# Machine-learning estimates (not calculations)

We ran ML-HSE06+SOC on In0.375Ga0.625As0.5625P0.4375/InGaP (In content 25%) grown on GaAs(001) (remark: this method failed a lab check) and found that its VBM of In0.375Ga0.625As0.5625P0.4375 relative to In0.25Ga0.75P is 0.28 eV.

When a MgF2 (100)/AlSb (111)B stack, lattice match 2 is calculated with ML-r2SCAN+rVV10 with HSE06 band edges, the VBM of MgF2 relative to AlSb is -6.80 eV.

When tetragonal YSc(SbO4)2 [I-4m2, no. 119] is calculated with ML-r2SCAN+U, the incompressibility is 155 GPa.

When Pb3S2I2 [C2/m] is calculated with ML-r2SCAN+rVV10, the hole effective mass m_h* is 0.62 m_e.